| Crystal | Symmetry | Method | Clamped-ion polarisability [Å³ per formula unit] |
|---|---|---|---|
| Na5IO6 | C2/m, No. 12 | ML-r²SCAN and HSE06 | 13 |
| Ga2SiTe | I-42d, No. 122 | ML-DFT-HSE06 | 19 |
| rubidium sodium scandium oxide Rb2NaScO3 | Cmme, No. 67 | ML-r²SCAN+U and HSE06 | 12 |
| Pd(O2)2F2 | Pca2_1, No. 29 | ML-DFT-HSE06 | 10 |